Compound & Space group & Case & Functional & Result \\
\hline
tetragonal Ni$_{12}$P$_{5}$ & - & - & ML-r2SCAN meta-GGA & imaginary dielectric function ε$_{2}$ (interband only) at 2 eV 17 \\
RbVO(AsO4)Cl & P4/nmm & - & ML-r2SCAN meta-GGA & ∂E$_{g}$/∂p -10 meV/GPa \\
GdCrO$_{4}$ & I4$_{1}$22 & - & ML-r2SCAN+U and HSE06 & largest piezoelectric shear constant d 2.7 pC/N \\
CrGe$_{2}$S$_{7}$ & C2 & T = 300 K & ML-r2SCAN+rVV10 & median phonon MFP for thermal transport 13 nm \\